Properties predicted by machine learning for materials that may not exist (not simulated directly)

Within ML-r2SCAN+rVV10, the neutral Te vacancy in La$_4$As$_2$Te$_3$ (P$\bar{3}$m1, trigonal) (μ_Te at the Te-rich limit) is found to have a defect formation enthalpy ΔH$_f$ of 3.06 eV.